Machine-learning estimates for real and hypothetical materials (not first-principles results)

We ran ML-r2SCAN and r2SCAN+rVV10 on Bi2Te3 (space group Pnma) and found that its static k value is 68.
When Ac5Ta2O12 (space group C2/m, No. 12) is calculated with ML-r2SCAN and HSE06, the static k value is 18.4.
We ran ML-r2SCAN+U, with HSE06's ε∞ on Co2Mn3O8 (space group C2/m, No. 12) and found that its static k value is 12.8.
When Sr3ThSe7 (space group Imm2) is calculated with ML-HSEsol, the static k value is 12.7.
When BeGaSiBN4 (space group I-4, No. 82) is calculated with ML-r²SCAN, the static k value is 9.3.
When CsCdScSe3 (space group R3m, No. 160) is calculated with ML-r2SCAN and r2SCAN+rVV10, the static k value is 13.1.
When Ba3Li6Ca6Ge3Te14S4 (space group I-42m, No. 121) is calculated with ML-r2SCAN and r2SCAN+rVV10, the static k value is 13.2.
We ran ML-r²SCAN on weberite-type Y3TaO7 (space group C2221, No. 20) and found that its static k value is 23.1.
When CaDyCuO3I (space group P4/nmm) is calculated with ML-r2SCAN and HSE06, the static k value is 13.9.
We ran ML-r2SCAN and r2SCAN+rVV10 on Ca2Ag2SeS2 (space group C2/m) and found that its static k value is 15.3.
We ran ML-r2SCAN and r2SCAN+rVV10 on KScSe2 (space group P63/mmc, No. 194) and found that its static k value is 12.6.
We ran ML-PBE0 on GdAsS3 (space group Pnma, No. 62) and found that its static k value is 19.9.
We ran ML-r2SCAN+U+rVV10 and HSE06 on FePb2F6 (space group P-1, No. 2) and found that its static k value is 24.5.
We ran ML-r²SCAN on Rh4PtO8 (space group C2/m) and found that its static k value is 12.0.
We ran ML-r²SCAN on Mg3SeS2 (space group Cc, No. 9) and found that its static k value is 6.43.
When BaCaPdO3 (space group C2/m, No. 12) is calculated with ML-r²SCAN, the static k value is 16.1.
When MgIn2F8 (space group C2/m) is calculated with ML-r²SCAN, the static k value is 6.9.
When NbCr18Ni10O40 (space group P1) is calculated with ML-r2SCAN+U and HSE06, the static k value is 10.5.
We ran ML-r²SCAN on Lu3Y13O24 (space group C2, No. 5) and found that its static k value is 12.7.
When lanthanum fluoride (space group P-3m1, No. 164) is calculated with ML-r²SCAN, the static k value is 15.2.
We ran ML-r2SCAN and r2SCAN+rVV10 on Cu3TaTe2Se2 (space group Cmm2, No. 35) and found that its static k value is 8.0.
We ran ML-r2SCAN+U, with HSE06's ε∞ on strontium cobalt tungstate (space group C2/m, No. 12) and found that its static k value is 21.1.
When Ac2P3Pd3WO17 (space group P-1, No. 2) is calculated with ML-HSEsol, the static k value is 10.9.
We ran ML-r2SCAN and HSE06 on CuPF7 (space group Imma, No. 74) and found that its static k value is 4.05.
When Ba7NaY14Fe5O36 (space group P-1, No. 2) is calculated with ML-GGA-PBEsol, the static k value is 20.0.
We ran ML-r2SCAN+U and HSE06 on Ni2Ge(P2O7)2 (space group C2/c, No. 15) and found that its static k value is 6.35.
We ran ML-r²SCAN on LaGeRhS2O3 (space group P-4, No. 81) and found that its static k value is 16.0.
When AlCsF6 (space group P-1, No. 2) is calculated with ML-r2SCAN+U and HSE06, the static k value is 5.56.
When In2Ge2O7 (space group P21/c) is calculated with ML-r²SCAN, the static k value is 9.9.
We ran ML-PBE0 on Ra2BiTaO6 (space group R-3m, No. 166) and found that its static k value is 85.
We ran ML-HSE06 on ScHfTaO6 (space group Pna21, No. 33) and found that its static k value is 25.2.
When Zn16Cd3HgO20 (space group P21, No. 4) is calculated with ML-r²SCAN, the static k value is 11.1.